Crystal	Symmetry	Theory	Predicted energy band gap [eV]
Ca3Y12Zn2Pd9	P-421m	ML-r2SCAN meta-GGA	0.00
Yb5Al3	I4/mcm, No. 140	ML-r2SCAN meta-GGA	0.00
Ca2CuAg6F14	P21/c	ML-r2SCAN meta-GGA	0.00
MgIn4Sn5	P4/mmm, No. 123	ML-r2SCAN meta-GGA	0.00
Zr12Zn9Cu4Ag9	P4/mmm, No. 123	ML-r2SCAN meta-GGA	0.00
PdTaZn6	P4/mmm	ML-r2SCAN meta-GGA	0.00
Li6PoO6	R-3m, No. 166	ML-r2SCAN meta-GGA	2.05
WRe3	P63/mmc, No. 194	ML-r2SCAN meta-GGA	0.00
SrNi4Ge2Pd	P3m1, No. 156	ML-r2SCAN+rVV10	0.00
Mg2In2Se5	R3m, No. 160	ML-r2SCAN+U	0.71
Zr2SnN	P63/mmc	ML-r2SCAN meta-GGA	0.00
Li13Nb3InRh3O20	R-3m, No. 166	ML-r2SCAN meta-GGA	2.21
ThZrMn7Pd7	Amm2, No. 38	ML-r2SCAN meta-GGA	0.00
Rh2Pd2Pt	Cmcm	ML-r2SCAN meta-GGA	0.00
CsInSb3As	Pnma	ML-GGA-PBEsol	0.27
LaPd6ThS8	Pm-3	ML-r2SCAN meta-GGA	0.00